Estimates, from a fitted model

Columns: ML-estimated enthalpy of formation [eV/atom]; ML-estimated melting point [kelvins]
ScO$_{2}$ (scandium dioxide): -3.31 2196
WBaO$_{3}$: -2.59 2161
WZnS$_{3}$: -0.79 1396
Mn5Ir: -0.17 1641
InAsO$_{4}$ (indium arsenate): -1.69 1523
Sn$_{3}$Gd$_{5}$: -0.81 1958
ErKCs$_{2}$Cl$_{6}$: -2.51 1142
IrAs: -0.33 1616